Estimated by a model fitted to DFT

{"formula": "m-zirconia", "case": "complex of Al on the Zr site and As on the O site", "xc": "estimated HSE06 hybrid DFT", "binding energy (positive if they attract) (Al_Zr(-1) + As_O(-1) → Al_Zr–As_O(-2)) [eV]": 0.68}
{"formula": "molybdenite (molybdenum disulfide)", "sg": "P63/mmc, #194", "case": "complex of P on the S site and Si on the Mo site", "xc": "surrogate HSE06 hybrid DFT", "binding energy (positive if they attract) (P_S(-1) + Si_Mo(0) + h⁺ → P_S–Si_Mo(0)) [eV]": 0.63}
{"formula": "hafnium oxide", "sg": "Pca21, #29", "case": "complex of Al on the Hf site and Li on the Hf site", "xc": "estimated HSE06 hybrid DFT", "binding energy (positive if they attract) (Al_Hf(-1) + Li_Hf(-1) → Al_Hf–Li_Hf(-2)) [eV]": 0.86}
{"formula": "2H-tungsten diselenide", "case": "complex of C on the W site and the Ni interstitial", "xc": "estimated HSE06 hybrid DFT", "binding energy (positive if they attract) (Fermi level at mid-gap) [eV]": 1.1}
{"formula": "cuprite (cuprous oxide)", "case": "complex of In on the Cu site and the N interstitial", "xc": "ML-estimated HSE06 hybrid DFT", "binding energy (positive if they attract) (Fermi level at the conduction band's bottom) [eV]": 0.05}
{"formula": "diamond cubic Si", "sg": "Fd-3m", "case": "interstitial Cl next to interstitial Ni", "xc": "estimated HSE06 hybrid DFT", "binding energy (positive if they attract) (Cl_i(+1) + Ni_i(0) → Cl_i–Ni_i(+1)) [eV]": 0.27}
{"formula": "diamond-cubic Ge", "sg": "Fd-3m", "case": "S on Ge's site next to interstitial N", "xc": "ML-HSE06 hybrid DFT", "binding energy (positive if they attract) (between neutral defects) [eV]": 1.42}
{"formula": "4H-silicon carbide", "case": "complex of Au on the Si site and Ga on the Si site", "xc": "surrogate HSE06 hybrid DFT", "binding energy (positive if they attract) (Au_Si(-2) + Ga_Si(-1) → Au_Si–Ga_Si(-3)) [eV]": -0.72}
{"formula": "beta-gallium oxide", "case": "complex of B on the Ga site and Zr on the Ga site", "xc": "surrogate HSE06 hybrid DFT", "binding energy (positive if they attract) (Fermi level at the host's own trapped hole's level) [eV]": -0.1}
{"formula": "zirconium silicate", "sg": "I41/amd, #141", "case": "complex of C on the O site and Se on the O site", "xc": "estimated HSE06 hybrid DFT", "binding energy (positive if they attract) (between neutral defects) [eV]": 1.07}
{"formula": "C-type yttrium oxide", "case": "complex of B on the Y site and W on the Y site", "xc": "ML-predicted HSE06 hybrid DFT", "binding energy (positive if they attract) (between neutral defects) [eV]": 0.82}
{"formula": "wurtzite GaN", "sg": "P63mc", "case": "Mo on Ga's site next to Sc on Ga's site", "xc": "ML-estimated HSE06 hybrid DFT", "binding energy (positive if they attract) (Fermi level at mid-gap) [eV]": 0.14}
{"formula": "zinc blende indium phosphide", "sg": "F-43m, #216", "case": "complex of As on the In site and the Ni interstitial", "xc": "ML-estimated HSE06 hybrid DFT", "binding energy (positive if they attract) (As_In(+2) + Ni_i(0) → As_In–Ni_i(+2)) [eV]": 0.24}
{"formula": "β-silicon nitride", "case": "complex of Hf on the Si site and P on the Si site", "xc": "surrogate HSE06 hybrid DFT", "binding energy (positive if they attract) (Hf_Si(0) + P_Si(+1) → Hf_Si–P_Si(+1)) [eV]": 0.27}
{"formula": "calcium fluoride", "sg": "Fm-3m, #225", "case": "complex of O on the F site and W on the Ca site", "xc": "estimated HSE06 hybrid DFT", "binding energy (positive if they attract) (O_F(-1) + W_Ca(-1) → O_F–W_Ca(-2)) [eV]": 0.12}
{"formula": "MgO", "sg": "Fm-3m", "case": "Ti on Mg's site next to interstitial K", "xc": "surrogate HSE06 hybrid DFT", "binding energy (positive if they attract) (Fermi level at the valence band's top) [eV]": -0.74}
{"formula": "tungstenite (tungsten disulfide)", "sg": "P63/mmc, #194", "case": "complex of I on the S site and the H interstitial", "xc": "ML-HSE06 hybrid DFT", "binding energy (positive if they attract) (between neutral defects) [eV]": 1.08}
{"formula": "rhombohedral lanthanum aluminate", "sg": "R-3c, #167", "case": "complex of Na on the La site and a vacant Al site", "xc": "ML-HSE06 hybrid DFT", "binding energy (positive if they attract) (Na_La(-1) + v_Al(+2) → Na_La–v_Al(+1)) [eV]": 0.96}
{"formula": "w-aluminum nitride", "case": "complex of Ca on the Al site and Sc on the Al site", "xc": "surrogate HSE06 hybrid DFT", "binding energy (positive if they attract) (Ca_Al(0) + Sc_Al(0) → Ca_Al–Sc_Al(0)) [eV]": 0.01}
{"formula": "hafnon (hafnium silicate)", "case": "complex of Ag on the Si site and antisite Si on the O sublattice", "xc": "ML-predicted HSE06 hybrid DFT", "binding energy (positive if they attract) (Ag_Si(-2) + Si_O(+4) → Ag_Si–Si_O(+2)) [eV]": 6.74}
{"formula": "c-indium oxide", "case": "complex of As on the O site and the H interstitial", "xc": "ML-predicted HSE06 hybrid DFT", "binding energy (positive if they attract) (As_O(+1) + H_i(+1) → As_O–H_i(+2)) [eV]": 0.1}
{"formula": "zinc blende gallium antimonide", "sg": "F-43m, #216", "case": "complex of a vacant Sb site and the Mn interstitial", "xc": "ML-HSE06 hybrid DFT", "binding energy (positive if they attract) (Fermi level at the conduction band's bottom) [eV]": 1.44}
{"formula": "zinc blende aluminum arsenide", "case": "complex of Ga on the Al site and the F interstitial", "xc": "ML-HSE06 hybrid DFT", "binding energy (positive if they attract) (Ga_Al(0) + F_i(-1) → Ga_Al–F_i(-1)) [eV]": 0.02}
{"formula": "hexagonal lanthanum oxide", "sg": "P-3m1, #164", "case": "complex of Be on the La site and C on the La site", "xc": "ML-HSE06 hybrid DFT", "binding energy (positive if they attract) (Be_La(+1) + C_La(+1) → Be_La–C_La(+2)) [eV]": 1.1}
{"formula": "alpha-quartz SiO2", "sg": "P3221", "case": "Y on Si's site next to interstitial Be", "xc": "ML-HSE06 hybrid DFT", "binding energy (positive if they attract) (Y_Si(-1) + Be_i(+2) → Y_Si–Be_i(+1)) [eV]": 3.27}
{"formula": "zinc blende gallium phosphide", "sg": "F-43m, #216", "case": "complex of Si on the P site and the Ni interstitial", "xc": "ML-predicted HSE06 hybrid DFT", "binding energy (positive if they attract) (Si_P(-1) + Ni_i(0) → Si_P–Ni_i(-1)) [eV]": 0.23}
{"formula": "IGZO", "sg": "P2/m, #10", "case": "complex of Be on the Ga site and antisite Ga on the Zn sublattice, chemically ordered alloy", "xc": "ML-estimated HSE06 hybrid DFT", "binding energy (positive if they attract) (between neutral defects) [eV]": 2.68}
{"formula": "alpha-alumina", "case": "complex of P on the Al site and Si on the Al site", "xc": "ML-estimated HSE06 hybrid DFT", "binding energy (positive if they attract) (between neutral defects) [eV]": 2.24}
{"formula": "HZO", "sg": "Pc, #7", "case": "complex of Al on the Hf site and Ti on the Zr site, chemically ordered alloy", "xc": "estimated HSE06 hybrid DFT", "binding energy (positive if they attract) (Fermi level at mid-gap) [eV]": 0.21}
{"formula": "cubic diamond (carbon)", "case": "complex of a substitutional Ti atom and the C self-interstitial", "xc": "ML-HSE06 hybrid DFT", "binding energy (positive if they attract) (Fermi level at the valence band's top) [eV]": 3.4}
{"formula": "cubic zinc telluride", "case": "complex of P on the Te site and the F interstitial", "xc": "ML-estimated HSE06 hybrid DFT", "binding energy (positive if they attract) (P_Te(-1) + F_i(-1) → P_Te–F_i(-2)) [eV]": -0.25}
{"formula": "zinc blende ZnS", "sg": "F-43m, #216", "case": "complex of Sc on the Zn site and the Fe interstitial", "xc": "estimated HSE06 hybrid DFT", "binding energy (positive if they attract) (Fermi level at the conduction band's bottom) [eV]": 0.54}